Compound & Symmetry & System & Functional & Result \\
\hline
AgF$_{3}$·3H$_{2}$O & P2$_{1}$/c & - & ML-r2SCAN+U+rVV10 & estimated energy gap 2.1 eV \\
MnFeCo4Ga2 & R-3m & (0001) surface & an ML model of the study of adsorption in HSE06+D4 (starting from r2SCAN's structures) & energy change on chlorine adsorption using the HSE06 hybrid functional with Grimme's D4 dispersion -1.8 eV \\